a-Al–La–Zr–O (30.8 at.% Al, 6.3 at.% La, 2.4 at.% Zr and 60.5 at.% O) by ML-r²SCAN with HSE06's shift (remark: a learned potential made the glass; this method failed a lab check) -> estimated Tauc gap energy E$_{T}$ 6.0 eV
a-Zr–Si–Al–O (17.1 at.% Zr, 14.8 at.% Si, 1.7 at.% Al and 66.4 at.% O) by ML-r²SCAN with HSE06's shift (remark: a learned potential made the glass; this method failed a lab check) -> estimated Tauc gap energy E$_{T}$ 5.5 eV
a-InGeAsSe (atomic ratio In:Ge:As:Se = 5:5:15:75) by ML-r²SCAN with HSE06's shift (remark: a learned potential made the glass; this method failed a lab check) -> estimated Tauc gap energy E$_{T}$ 1.5 eV
amorphous B53Ag26Al21 oxide by ML-r²SCAN with HSE06's shift (remark: a learned potential made the glass; this method failed a lab check) -> estimated Tauc gap energy E$_{T}$ 4.6 eV
amorphous Si65Nb23Al9Cu3 oxide by ML-r²SCAN with HSE06's shift (remark: a learned potential made the glass; this method failed a lab check) -> estimated Tauc gap energy E$_{T}$ 4.7 eV
a-Al–La–Si–O (24.7 at.% Al, 10.2 at.% La, 4.3 at.% Si and 60.9 at.% O) by ML-r²SCAN with HSE06's shift (remark: a learned potential made the glass; this method failed a lab check) -> estimated Tauc gap energy E$_{T}$ 6.2 eV
a-Y–Sr–O (28.7 at.% Y, 14.1 at.% Sr and 57.2 at.% O) by ML-r²SCAN with HSE06's shift (remark: a learned potential made the glass; this method failed a lab check) -> estimated Tauc gap energy E$_{T}$ 4.7 eV
amorphous Hf50Na30Ti20 oxide by ML-r²SCAN with HSE06's shift (remark: a learned potential made the glass; this method failed a lab check) -> estimated Tauc gap energy E$_{T}$ 4.5 eV
a-In–B–Sn–O (23.6 at.% In, 12.6 at.% B, 3.1 at.% Sn and 60.6 at.% O) by ML-r²SCAN with HSE06's shift (remark: a learned potential made the glass; this method failed a lab check) -> estimated Tauc gap energy E$_{T}$ 2.9 eV
a-GeSiSbSe (atomic ratio Ge:Si:Sb:Se = 28:20:31:21) by ML-r²SCAN with HSE06's shift (remark: a learned potential made the glass; this method failed a lab check) -> estimated Tauc gap energy E$_{T}$ 0.5 eV
a-Ta–Hf–Al–O (20.5 at.% Ta, 5.8 at.% Hf, 4.3 at.% Al and 69.4 at.% O) by ML-r²SCAN with HSE06's shift (remark: a learned potential made the glass; this method failed a lab check) -> estimated Tauc gap energy E$_{T}$ 4.8 eV
amorphous Zr32Ca26La21Ta21 oxide by ML-r²SCAN with HSE06's shift (remark: a learned potential made the glass; this method failed a lab check) -> estimated Tauc gap energy E$_{T}$ 5.2 eV
a-Al–Sr–Y–O (24.3 at.% Al, 12.8 at.% Sr, 5.5 at.% Y and 57.4 at.% O) by ML-r²SCAN with HSE06's shift (remark: a learned potential made the glass; this method failed a lab check) -> estimated Tauc gap energy E$_{T}$ 5.3 eV
amorphous Al88Si6Ti6 oxide by ML-r²SCAN with HSE06's shift (remark: a learned potential made the glass; this method failed a lab check) -> estimated Tauc gap energy E$_{T}$ 4.3 eV
a-Si–Ta–Al–O (19.3 at.% Si, 8.5 at.% Ta, 4.9 at.% Al and 67.3 at.% O) by ML-r²SCAN with HSE06's shift (remark: a learned potential made the glass; this method failed a lab check) -> estimated Tauc gap energy E$_{T}$ 5.2 eV
a-SbTeSe (atomic ratio Sb:Te:Se = 48:11:41) by ML-r²SCAN with HSE06's shift (remark: a learned potential made the glass; this method failed a lab check) -> estimated Tauc gap energy E$_{T}$ 0.8 eV